Machine-learning estimates, not calculations

## bixbyite In2O3, P on O moving with a neighbouring V_O in the +1 charge state
ML-HSE06 results
migration barrier: 2.31 eV

## 4H-SiC, Cr_i interstitial beside S at a C site
estimated HSE06 results
reaction energy gain for S_C(+2) + Cr_i(+2) → S_C–Cr_i(+4): -2.01 eV

## α-Al2O3, C_Al-Sn_Al pair
estimated HSE06 results
remark: shallow levels aren't counted
location of ε(0/-2) above the valence band edge: 5.32 eV

## wurtzite BeO, As-on-O substitution adjacent to interstitial F
ML-estimated HSE06 results
remark: shallow levels aren't counted
location of ε(-1/-2) above the valence band edge: 4.79 eV

## wurtzite GaN, one O atom in an interstitial position as a nearest neighbour of the Y_Ga substitutional defect
ML-predicted HSE06 results
complex binding energy, Y_Ga(0) + O_i(0) → Y_Ga–O_i(0): 0.54 eV

## SiGe, ordered as zinc blende (the real alloy is random), 1NN complex of the Li_i defect with substitutional S on the Ge site
ML-HSE06 results
remark: shallow levels aren't counted
location of ε(+2/+1) above the valence band edge: 0.08 eV

## anatase TiO2, Lu in place of one Ti atom beside C in place of one O atom
ML-HSE06 results
fixed-charge binding energy for C_O(-2) + Lu_Ti(-1) → C_O–Lu_Ti(-3): -0.72 eV

## monoclinic HfO2 (space group P21/c), complex of In substituting for Hf and the Be interstitial at nearest-neighbour separation
surrogate HSE06 results
remark: shallow levels aren't counted
+2/+1 level relative to the VBM: 0.07 eV